Crystal & Space group & Method & Excess of the least direct gap over the band gap by DD-r2SCANH [eV] \\
\hline
BaAsS2 & P21/c & ML-DD-r2SCANH with spin-orbit coupling & 0.072 \\